These calculated values have been blurred a little, so none is exact.

The approximate r2SCAN (Ansatz, unrelaxed) data give the shift of the electron barrier for P replacing Ge at site 6 of an amorphous Ti₀.₅₀(Si,Ge)0.50 film in contact with Si₀.₅Ge₀.₅ (sample 4, coordination: 7 Ti, 1 Ge, 1 Si) as 0.05 eV.
Evaluating the shift of the electron barrier for the Se-for-Si substitution in layer 5 of a-Ti₀.₅₀(Si,Ge)0.50/Si₀.₅Ge₀.₅ interface sample 2 (site 1, NN: 2 Ge + 2 Si) with approximate r2SCAN (VASP, relaxed, force limit: 0.01) gives about -0.6 eV.
The shift of the electron barrier that approximate r2SCAN (VASP, relaxed) assigns to Se for Si in plane 3 (site 3, with 4 Si as neighbours) at a contact of amorphous Co0.50Si0.50 on Si, sample 2 is -1.02 eV.
Question: For Sb for Si in plane 5 (site 2, with 3 Ge and 1 Si as neighbours) at a contact of amorphous Ni0.50(Si,Ge)0.50 on Si0.5Ge0.5, sample 4, what is the shift of the electron barrier in approximate r2SCAN (VASP, relaxed)? Answer: about -0.82 eV.
The entry for the As-doped a-Ti₀.₅₀Si₀.₅₀/Si contact (sample 15, dopant on Si site 1 in plane 2, with 4 Si neighbors) records the approximate r2SCAN (VASP, relaxed, force limit: 0.01) shift of the electron barrier as about -0.33 eV.
With the approximate r2SCAN (VASP, relaxed, spin orbit: False) functional, the shift of the electron barrier for the In-doped a-Ni₀.₅₀Si₀.₅₀/Si contact (sample 3, dopant on Si site 1 in plane 4, with 4 Si neighbors) works out to about 0.2 eV.
The predicted shift of the electron barrier for S in a void on the film side of the a-Ti₀.₆₂(Si,Ge)0.38/Si₀.₅Ge₀.₅ interface (sample 4, site 1, coordinated by 4 Ti, 2 Ge and 1 Si), using approximate r2SCAN (Ansatz, on VASP's structure, k points: 4), is about 0.0 eV.
When Ga substituting for Si on the film side of the interface between Si and amorphous Ti₀.₅₀Si₀.₅₀ (sample 2, site 5, coordinated by 6 Ti and 3 Si) is treated with approximate r2SCAN (VASP, unrelaxed, k points: 2), the shift of the electron barrier is about 0.1 eV.
We report the approximate r2SCAN (VASP, relaxed) shift of the electron barrier for S for Si in plane 1 (site 1, with 2 Ti, 2 Ge and 1 Si as neighbours) at a contact of amorphous Ti0.50(Si,Ge)0.50 on Si0.5Ge0.5, sample 10 as -0.20 eV.
